Values estimated by a neural network (not first-principles results)

[ML-r2SCAN+rVV10] monolayer PbI2 on ZrSiSe: rigid work of separation = 0.21 J m-2
[ML-r2SCAN+rVV10] 1L-antimonene on a TaN(100) electrode: rigid work of separation = 2.28 J m-2
[ML-r2SCAN+rVV10] 1L-α-In2Se3 (tetrahedral In down) on a HfSiS electrode: rigid work of separation = 0.29 J m-2
[ML-r2SCAN+rVV10] 1L-PtTe2 on an As(0001) electrode: rigid work of separation = 0.30 J m-2
[ML-r2SCAN+rVV10] 1L-SnO on a Ni(111) electrode: rigid work of separation = 1.76 J m-2
[ML-r2SCAN+rVV10] monolayer ZrS3 on TaSe2: rigid work of separation = 0.28 J m-2
[ML-r2SCAN+rVV10] 1L-MoSSe (Se side down) on a ZrSiS electrode: rigid work of separation = 0.30 J m-2
[ML-r2SCAN+rVV10] 1L-α-In2Se3 (tetrahedral In down) on an Os(10-10) electrode: rigid work of separation = 4.05 J m-2
[ML-r2SCAN+rVV10] 1L-HfS2 on a Ta(111) electrode: rigid work of separation = 2.43 J m-2
[ML-r2SCAN+rVV10] 1L-SnS on a 1T-TaS2 electrode: rigid work of separation = 0.38 J m-2
[ML-r2SCAN+rVV10] 1L-SnSe on a Ta2Se electrode: rigid work of separation = 0.38 J m-2
[ML-r2SCAN+rVV10] 1L-WSi2N4 on an AuIn2(111) electrode: rigid work of separation = 0.30 J m-2
[ML-r2SCAN+rVV10] monolayer Bi2Se3 on Pt3Sn(111): rigid work of separation = 0.83 J m-2
[ML-r2SCAN+rVV10] monolayer PdSe2 on Sn(100): rigid work of separation = 0.55 J m-2
[ML-r2SCAN+rVV10] 1L-MoS2 on a Fe(100) electrode: rigid work of separation = 1.57 J m-2
[ML-r2SCAN+rVV10] 1L-phosphorene on a Rh(110) electrode: rigid work of separation = 5.04 J m-2
[ML-r2SCAN+rVV10] 1L-SnS2 on a Ni(100) electrode: rigid work of separation = 5.74 J m-2
[ML-r2SCAN+rVV10] 1L-PtS2 on a WSi2(110) electrode: rigid work of separation = 1.43 J m-2
[ML-r2SCAN+rVV10] 1L-PbI2 on a Cu3Au(111) electrode: rigid work of separation = 0.39 J m-2
[ML-r2SCAN+rVV10] 1L-ZrSe3 on a PdBi2 electrode: rigid work of separation = 0.64 J m-2
[ML-r2SCAN+rVV10] 1L-HfSe2 on an IrTe2 electrode: rigid work of separation = 0.28 J m-2
[ML-r2SCAN+rVV10] 1L-PdS2 on a Pt(111) electrode: rigid work of separation = 1.49 J m-2
[ML-r2SCAN+rVV10] 1L-SnSe2 on a CoSi2(111) electrode: rigid work of separation = 1.18 J m-2
[ML-r2SCAN+rVV10] monolayer WSi2N4 on VSe2: rigid work of separation = 0.31 J m-2